Q: What does ML-r2SCAN meta-GGA give for amorphous SiO$_{2}$/HfO$_{2}$ with a mixed-oxide dipole layer (75% Y, 25% Nd) (remark: a learned potential made the glass; this method failed a lab check; the HfO2 is largely crystalline)?
A: The ΔV$_{T}$ is -0.447 V.

Task: estimate the ML-r2SCAN+rVV10 result for CdLiRbTe$_{2}$ in I$\bar{4}$m2.
Answer: electron effective mass 0.202 m0

Task: estimate the ML-r2SCAN meta-GGA result for O$_{6}$N$_{4}$(10$\bar{2}$) surface in P4$_{2}$/mnm.
Answer: ionization energy 7.85 eV

Q: What does ML-r2SCAN meta-GGA give for AgBS$_{2}$ in R3c?
A: The electronic part of the relative permittivity at the r²SCAN level is 4.98.

Task: estimate the ML-r2SCAN+U result for Tm3GaO6 in Cmc21 (remark: without LO-TO splitting).
Answer: highest Γ-point phonon frequency 686 cm⁻¹

Task: estimate the ML-PBEsol with spin–orbit coupling result for HgSbP in P3m1.
Answer: ρ(300 K) 28.4 μΩ-cm

Q: What does ML-r2SCAN meta-GGA give for a neutral Ca vacancy in Ba2CaCr3F14 in C2/c (Ca-rich)?
A: The defect formation enthalpy ΔH$_{f}$ is 8.05 eV.

Task: estimate the ML-HSE06 hybrid DFT result for La$_{6}$SeO$_{12}$ in R$\bar{3}$.
Answer: ε$_{∞}$ 3.98

Task: estimate the ML-r2SCAN with hybrid band edges result for an Y$_{0.6}$Ga$_{0.4}$O$_{1.5}$ gate dielectric on Ge (remark: a learned potential made the glass; this method failed a lab check).
Answer: CBO (insulator − the semiconductor) 1.89 eV

Task: estimate the ML-r2SCAN+rVV10 result for RhAgHf$_{2}$S$_{7}$ in P2$_{1}$/c.
Answer: shear modulus of elasticity 30.4 GPa

Task: estimate the ML-r2SCAN meta-GGA result for Y$_{4}$Yb$_{6}$Sr$_{3}$Se$_{12}$O$_{8}$ in Pnma.
Answer: bulk modulus 70 GPa

Q: What does ML-r2SCAN meta-GGA give for Cd$_{2}$BeLu$_{6}$S$_{12}$ in Fd$\bar{3}$m?
A: The ε$_{∞}$ is 5.75.

Task: estimate the ML-HSE06 hybrid DFT result for interstitial H in C9H12O5 in P-1 (remark: further charges may be stable).
Answer: (1+/0) charge transition level above the VBM 2.58 eV

Task: estimate the ML-GGA-PBEsol result for CrNa$_{2}$O$_{2}$(100) surface in Ibam.
Answer: γ$_{surf}$ 0.56 J m⁻²

Task: estimate the ML-r2SCAN+rVV10 result for the HfB$_{2}$(10$\bar{1}$1)/Ti$_{3}$AlC$_{2}$(0001) interface (remark: this method failed a lab check).
Answer: work of separation (WoS) 4.36 J m⁻²

Task: estimate the ML-r2SCAN meta-GGA result for CrV$_{2}$SeO$_{7}$ in C2/m.
Answer: electron effective mass 3.2 m0

Q: What does ML-HSE06 with spin–orbit coupling give for an Al$_{0.75}$Ga$_{0.25}$As$_{0.4375}$P$_{0.5625}$/AlAsP (43.75% P) heterostructure grown on GaAs(001) (remark: this method failed a lab check)?
A: The VBO (first layer − the second layer) is 0.12 eV.

Q: What does ML-r2SCAN meta-GGA give for a crystalline Ni$_{3}$Ir/HfO$_{2}$ stack (remark: a learned potential made the glass)?
A: The unrelaxed W$_{sep}$ is 1.59 J m⁻².

Task: estimate the ML-r2SCAN with HSE06's shift result for a-Ge-Se-Te-Y (21 at.% Se, 19 at.% Te and 9 at.% Y, balance Ge) (remark: a learned potential made the glass; this method failed a lab check).
Answer: predicted Tauc-plot optical bandgap 0.65 eV

Task: estimate the ML-r2SCAN+rVV10 result for monolayer MoTe2 on ZrN(100).
Answer: unrelaxed work of adhesion 1.23 J m⁻²

Q: What does ML-r2SCAN meta-GGA give for Si$_{4}$O$_{13}$P$_{2}$ in P1?
A: The m$_{h}$ is 9.1 m0.

Q: What does ML-r2SCAN meta-GGA give for V$_{5}$Mn$_{3}$ in Cmmm?
A: The plasma energy ħω_p is 4.29 eV.

Task: estimate the ML-r2SCAN meta-GGA result for a neutral Cd vacancy in Cd$_{4}$Cu$_{2}$Sr$_{9}$O$_{14}$ in C2/m (Cd-rich).
Answer: defect formation enthalpy ΔH$_{f}$ 3.17 eV

Q: What does ML-r2SCAN+rVV10 with HSE06 band edges give for a Sb$_{2}$Te$_{3}$(0001)/Ho$_{2}$O$_{2}$Se(0001) stack (remark: 4f levels left out)?
A: The VBO (film − the substrate) is 0.03 eV.